Surrogate-model predictions

Task: estimate the estimated r²SCAN+rVV10 result for the Pd (001)–HfGeO<sub>4</sub> (112) interface (remark: this method failed a lab check: a work of adhesion's change between two substrates).
Answer: work of interfacial separation per unit area 1.66 J m⁻²

Task: estimate the estimated r²SCAN+rVV10 result for a SrMoO<sub>4</sub> (112)/LuNbO<sub>4</sub> (010) stack.
Answer: interface separation energy 1.02 J m⁻²

Task: estimate the estimated r²SCAN+rVV10 result for a Bi (0001)/NbIr<sub>3</sub> (100) stack.
Answer: interface separation energy 2.77 J m⁻²

Task: estimate the estimated r²SCAN+rVV10 result for a RuB<sub>2</sub> (001)/LiF (100) stack (remark: this method failed a lab check: work of separation).
Answer: interface separation energy 0.97 J m⁻²

Task: estimate the estimated r²SCAN+rVV10 result for Fm-3m Ag(110) on P-3m1 Zr5Te6(10-11).
Answer: interface separation energy 1.14 J m⁻²

Q: What does estimated r²SCAN+rVV10 give for an AuSn<sub>4</sub> (001)/trigonal Pr<sub>2</sub>O<sub>3</sub> (0001) stack (remark: this method failed a lab check: work of separation)?
A: The interface separation energy is 0.83 J m⁻².

Q: What does estimated r²SCAN+rVV10 give for an Au (100)/Mo (110) stack?
A: The interface separation energy is 3.76 J m⁻².

Q: What does estimated r²SCAN+rVV10 give for I41/amd LuVO4(100) on Fm-3m K2O(110)?
A: The interface separation energy is 1.18 J m⁻².

Task: estimate the estimated r²SCAN+rVV10 result for Im-3m Mo(110) on P4/mmm FePt(001).
Answer: interface separation energy 5.35 J m⁻²

Q: What does estimated r²SCAN+rVV10 give for a tetragonal HfO<sub>2</sub> (001)/cubic ZrO<sub>2</sub> (110) stack?
A: The interface separation energy is 2.37 J m⁻².

Task: estimate the estimated r²SCAN+rVV10 result for a NbIr<sub>3</sub> (100)/Zr<sub>3</sub>Te (100) stack.
Answer: interface separation energy 4.65 J m⁻²

Task: estimate the estimated r²SCAN+rVV10 result for a hexagonal ZnS (10-10)/Cu<sub>2</sub>CdSiS<sub>4</sub> (010) stack.
Answer: interface separation energy 0.56 J m⁻²

Task: estimate the estimated r²SCAN+rVV10 result for a BaMoO<sub>3</sub> (100)/AgBr (100) stack (remark: this method failed a lab check: work of separation).
Answer: interface separation energy 1.09 J m⁻²

Q: What does estimated r²SCAN+rVV10 give for a Ni<sub>3</sub>B (001)/NaRhO<sub>2</sub> (0001) stack (remark: this method failed a lab check: work of separation)?
A: The interface separation energy is 1.27 J m⁻².

Q: What does estimated r²SCAN+rVV10 give for Pm-3m ThTe(100) on Pm-3m ScPt3(100)?
A: The interface separation energy is 5.7 J m⁻².

Task: estimate the estimated r²SCAN+rVV10 result for a Ta<sub>2</sub>Te<sub>3</sub> (20-1)/MgF<sub>2</sub> (101) stack (remark: this method failed a lab check: work of separation).
Answer: interface separation energy 0.25 J m⁻²

Q: What does estimated r²SCAN+rVV10 give for a TaSe<sub>3</sub> (001)/Ca<sub>3</sub>BiN (110) stack (remark: this method failed a lab check: work of separation)?
A: The interface separation energy is 1.11 J m⁻².

Task: estimate the estimated r²SCAN+rVV10 result for a MoP (10-10)/YZn (100) stack.
Answer: interface separation energy 3.8 J m⁻²

Task: estimate the estimated r²SCAN+rVV10 result for P6/mmm TiB2(10-12) on P-3m1 Ta2C(10-10).
Answer: interface separation energy 5.27 J m⁻²

Q: What does estimated r²SCAN+rVV10 give for a BeTe (100)/cubic GeTe (100) stack?
A: The interface separation energy is 0.44 J m⁻².

Q: What does estimated r²SCAN+rVV10 give for a NdSb (100)/PaN (100) stack?
A: The interface separation energy is 1.26 J m⁻².

Task: estimate the estimated r²SCAN+rVV10 result for a PrPt<sub>2</sub> (110)/V<sub>3</sub>S (100) stack.
Answer: interface separation energy 3.42 J m⁻²

Task: estimate the estimated r²SCAN+rVV10 result for C2/m Ni3Sn4(100) on I41/a CaMoO4(101) (remark: this method failed a lab check: work of separation).
Answer: interface separation energy 1.05 J m⁻²

Q: What does estimated r²SCAN+rVV10 give for a NiSb<sub>2</sub> (010)/ZnAs<sub>2</sub> (100) stack (remark: this method failed a lab check: work of separation)?
A: The interface separation energy is 0.66 J m⁻².